We used a machine-learned model to estimate what the named method would give for every value below; these are not calculations or measurements. Some random noise has been added.

With exchange and correlation described by ML-estimated r2SCAN+rVV10, the interfacial work of separation (both surfaces relaxed, impurity retained by the one that binds it more strongly) for rutile-type SnO2(110) covered first with an amount of H equivalent to 1/4 ML and then with Ni(111) (remark: this method failed a lab check: a work of adhesion's change between two substrates) is 1.24 J/m2.
We report the ML-estimated r2SCAN+rVV10 relaxed film-substrate work of separation for the Os(0001)/fluorite-type CaF2(111) interface after the addition of 5.6e14 atoms/cm² of Si (remark: this method failed a lab check: a work of adhesion's change between two substrates) as 0.55 J/m2.
For the interface between Sn(100) and B-ended aluminium diboride-type HfB2(0001) containing O impurities at 2.9e14 cm⁻² (remark: not checked against measurements), the impurity-modified work of separation at the ML-estimated r2SCAN level of theory is about 0.9 J/m².
ML-estimated r2SCAN+rVV10 puts the film-substrate work of separation (including relaxation, with the impurity remaining on the surface where it is more stable) for the Al(001)/rock salt-type HfC(110) interface after the addition of F impurities at 2.2e14 cm⁻² (remark: this method has passed no lab check, and failed one on pairs that react) at 3.2 J/m2.
Applied to the nearest-neighbour pair of Fe on the B sublattice and substitutional Hf on the B site in BN (F-43m), ML-estimated HSE06 gives the defect binding energy (pair and separate parts all uncharged, positive means bound) as 0.05 eV.
In the case of an overlayer of Sb(0001) on La2SiO5(100) (X1 oxyorthosilicate structure) with a sheet density of 1.0e15 C atoms per cm² at the buried interface (remark: not checked against measurements), the relaxed work of separation from ML-estimated r2SCAN is about 0.0 J/m2.
Evaluating the relaxed separation work (lower of the values for leaving the impurity on the film or on the substrate) for Sn(100) deposited over an amount of H equivalent to 0.90 ML on MoSi-ended A15-type Mo3Si(001) (remark: this method has passed no lab check, and failed one on pairs that react) with ML-estimated r2SCAN+rVV10 gives 0.8 J/m².
For the segregation energy (negative when the best interface site is more stable than a site inside the semiconductor) for the Mg (hcp)/SiGe(001) heterointerface hosting one Se atom in place of a host Si atom (remark: an idealized interface), the ML-estimated r2SCAN value is -4.5 eV.
ML-estimated HSE06 predicts the binding energy (neutral pair relative to its separate neutral parts, positive if bound) for CeO2 with a single vanadium atom replacing Ce sitting right next to Se on the O sublattice to be about 2.3 eV.
